| compound | functional | remark | band offset VBM(AlP0.1875Sb0.8125) − VBM(In0.875Al0.0625Ga0.0625As) [eV] |
|---|---|---|---|
| AlP0.1875Sb0.8125/In0.875Al0.0625Ga0.0625As on AlAs0.25P0.75(001) | ML-HSE06 with spin–orbit coupling | this method failed a lab check | 0.27 |